Machine-learning estimates, not calculations

Ca₄Bi₂O(001) with a CdF₂(111) overlayer was studied in surrogate r2SCAN+rVV10, where its work of separation per unit area equals 0.94 J/m2.
SrTl(100) with a Ti₂AlC(0001) overlayer was studied in surrogate r2SCAN+rVV10, where its work of separation per unit area equals 2.62 J/m2.
Within surrogate r2SCAN+rVV10, the Ti(0001)–orthorhombic perovskite-structured LaGaO₃(100) interface (remark: this method failed a lab check: a work of adhesion's change between two substrates) is found to have an interface separation energy of 3.72 J/m2.
MoP₂(010) with a HoMg(110) overlayer was studied in surrogate r2SCAN+rVV10, where its work of separation per unit area equals 2.82 J/m2.
GaS(0001) with a CaCl₂(110) overlayer was studied in surrogate r2SCAN+rVV10, where its work of separation per unit area equals 0.16 J/m2.
Within surrogate r2SCAN+rVV10, cubic ZrO₂(111) with a KNdS₂(0001) overlayer is found to have a work of separation per unit area of 0.24 J/m2.
NdScO₃(101) with a ScPt₃(100) overlayer was studied in surrogate r2SCAN+rVV10 (remark: this method failed a lab check: work of separation), where its work of separation per unit area equals 2.27 J/m2.
MoB(001) with a Sc₃InN(100) overlayer was studied in surrogate r2SCAN+rVV10, where its work of separation per unit area equals 4.06 J/m2.
Within surrogate r2SCAN+rVV10, Sn(110) with a TaO₂(100) overlayer is found to have a work of separation per unit area of 0.44 J/m2.
InP(110) with an YGe(010) overlayer was studied in surrogate r2SCAN+rVV10 (remark: this method failed a lab check: work of separation), where its work of separation per unit area equals 1.54 J/m2.
FeNi₃(100) with a LaCuO₃(01-12) overlayer was studied in surrogate r2SCAN+rVV10, where its work of separation per unit area equals 4.46 J/m2.
Within surrogate r2SCAN+rVV10, RuIn₃(101) with an AcH₂(110) overlayer (remark: this method failed a lab check: work of separation) is found to have a work of separation per unit area of 1.78 J/m2.